We used a machine-learned model to estimate what the named method would give for every value below; these are not calculations or measurements. Some random noise has been added.

In the case of a pair of adjacent defects in ZrO2 (P21/c) comprising the Fe_Zr substitutional defect and the Re_Zr substitutional defect, the pair stabilization energy (energy saved by combining two neutral defects into a neutral complex) from ML-HSE06 is 1.46 eV.
We consider the C-on-Ge substitution at the interface of Ge(110) with an overlayer of Ti5Si3 (remark: an idealized interface), for which the ML-r2SCAN best-site segregation energy (interface minus semiconductor interior) is -2.3 eV.
ML-HSE06 | a pair of adjacent defects in bulk 2H-WSe2 comprising Hf at an interstitial site and the Ag interstitial | pair binding strength (energy by which the neutral pair lies below its separate neutral constituents) | 0.3 eV
Method: ML-r2SCAN; property: segregation energy (dopant energy at the best interface site minus that inside the semiconductor); structure: the Ti3Ga/Si(111) interface with Al on the Si sublattice (remark: an idealized interface); value: -1.23 eV.
Next is the Au_Ge substitutional defect and N substituting for Si in adjacent positions in the SiGe, ordered as zinc blende (the real alloy is random) lattice (remark: all defects neutral), where ML-HSE06 puts the pairwise binding energy at about 1.5 eV.
For an interface between ZrW2 and Si(110) containing one S atom in place of a host Si atom (remark: an idealized interface), the interfacial segregation energy at the ML-r2SCAN level of theory is -2.7 eV.
